At the ML-r2SCAN with HSE06's shift level, Lu–Y–Al–O–N glass (30 at.% Lu, 8.9 at.% Y, 3.4 at.% Al, 46.8 at.% O and 11 at.% N) (remark: a learned potential made the glass; this method failed a lab check) shows an estimated Tauc gap of 3.7 eV.

According to an ML model of the study of a defect (r2SCAN+rVV10, against HSE06's band edges), a H(i) center in cubic MgAsSe (space group #198) (remark: further charges may be stable) has a defect's formation energy in mid-gap, under the growth that favours it of 1.7 eV.

According to ML-r2SCAN+U, trigonal NiHfAsO6 (space group #163) has an estimated band gap of 0.0 eV.

According to ML-RPBE, a cubic LaPd6ThTe4S4(110) slab (space group #195) has an adsorption energy of O by RPBE of -0.1 eV.

According to ML-r²SCAN, Mn as a dilute alloying solute in α-Cr has a heat of solution from its element of 0.3 eV.

According to ML-r2SCAN with HSE06 band edges, a Te(Sb) center in monoclinic Mg2Si2Sb3P (space group #13) (under the most favorable growth conditions for the defect) (remark: further charges may be stable) has a formation energy with Fermi level in mid gap of 1.1 eV.

According to ML-GGA-PBEsol, the (210) surface of TiAl (space group Fd-3m) has a work function of 4.1 eV.

At the ML-HSE level, monoclinic Fe4NiHg2Pt2 (space group #12) shows an estimated band gap of 0.0 eV.

According to ML-r²SCAN, Na3SrHf4Si8O24 (space group P2) has a bulk modulus of 108 GPa.

At the ML-r²SCAN level, gallium antimonide (110) with an yttrium monoselenide overlayer shows an interface energy of 0.1 J/m².

According to ML-HSE, trigonal CdMgZnF6 (space group #163) has an estimated band gap of 6.4 eV.

According to ML-r²SCAN, a tetragonal Cd2SiO4(101) slab (space group #121) (from the bulk band edges) has an ionization energy of 6.7 eV.

At the ML-r2SCAN with HSE06 band edges level, ScSb on CdZnTe2(001) (remark: this method failed a lab check) shows an electron barrier of 0.6 eV.

According to ML-r2SCAN with HSE06 band edges, a Nb(Sn) center in orthorhombic CuCrSnS4 (space group #74) (remark: further charges may be stable) has a transition level above valence band (+1/0) of 0.8 eV.

According to ML-r²SCAN, In3W on amorphous SiO2 (remark: a learned potential made the glass; this method failed a lab check) has an effective work function of 4.1 eV.

At the ML-r²SCAN level, triclinic MoFe2P12 (space group #2) shows a static dielectric constant of 25.